Estimates for ideal, clean interfaces

We ran estimated r2SCAN+rVV10 on a film of P6$_{2}$22 TaGe$_{2}$ (10$\bar{1}$0) on P6$_{3}$mc CdS (11$\bar{2}$0) (remark: this method failed a lab check: work of separation) and found that its work per unit area to separate the interface into two free surfaces is 1.35 J/m^2.
We ran estimated r2SCAN+rVV10 on a film of R3m NiS (11$\bar{2}$0) on I4$_{1}$md TaAs (103) and found that its work per unit area to separate the interface into two free surfaces is 1.15 J/m^2.
We ran estimated r2SCAN+rVV10 on a film of Fm$\bar{3}$m NbC (100) on C2/m MnPS$_{3}$ (001) (remark: this method failed a lab check: work of separation) and found that its work per unit area to separate the interface into two free surfaces is 0.69 J/m^2.
When a film of R$\bar{3}$m RbTbSe$_{2}$ (10$\bar{1}$1) on Fm$\bar{3}$m Li$_{2}$Te (111) is calculated with estimated r2SCAN+rVV10, the work per unit area to separate the interface into two free surfaces is 0.4 J/m^2.
When a film of Pm$\bar{3}$m YAg (111) on Fm$\bar{3}$m Mg$_{2}$Ge (110) is calculated with estimated r2SCAN+rVV10 (remark: this method failed a lab check: work of separation), the work per unit area to separate the interface into two free surfaces is 1.89 J/m^2.
We ran estimated r2SCAN+rVV10 on a film of Pa$\bar{3}$ PdSb$_{2}$ (111) on I4/mmm TiH$_{2}$ (101) and found that its work per unit area to separate the interface into two free surfaces is 1.62 J/m^2.
When a film of I4/mcm Hf$_{2}$Ge (101) on P4$_{2}$/nmc ZrO$_{2}$ (100) is calculated with estimated r2SCAN+rVV10 (remark: this method failed a lab check: work of separation), the work per unit area to separate the interface into two free surfaces is 1.8 J/m^2.
We ran estimated r2SCAN+rVV10 on a film of Im$\bar{3}$m Na (110) on Fm$\bar{3}$m MgO (100) (remark: this method failed a lab check: work of separation) and found that its work per unit area to separate the interface into two free surfaces is 0.2 J/m^2.
We ran estimated r2SCAN+rVV10 on Pnma LaScO3(001) on Pnma PbBi2S4(001) and found that its work per unit area to separate the interface into two free surfaces is 0.92 J/m^2.
When a film of Pnma Cr$_{3}$C$_{2}$ (100) on P4mm BaTiO$_{3}$ (100) is calculated with estimated r2SCAN+rVV10 (remark: this method failed a lab check: work of separation), the work per unit area to separate the interface into two free surfaces is 3.05 J/m^2.
When a film of P6$_{3}$/mmc Ti$_{3}$Al (10$\bar{1}$0) on Fm$\bar{3}$m Cu (110) is calculated with estimated r2SCAN+rVV10, the work per unit area to separate the interface into two free surfaces is 3.45 J/m^2.
When a film of C2/m Pt$_{3}$Si (10$\bar{1}$) on P$\bar{6}$m2 TaN (11$\bar{2}$0) is calculated with estimated r2SCAN+rVV10, the work per unit area to separate the interface into two free surfaces is 3.5 J/m^2.